formula, space group, method, highest longitudinal-optic mode frequency at the Brillouin zone centre [cm^-1]
Bi2(SeO4)(TeO3)2, C2/c, ML-r2SCAN meta-GGA, 912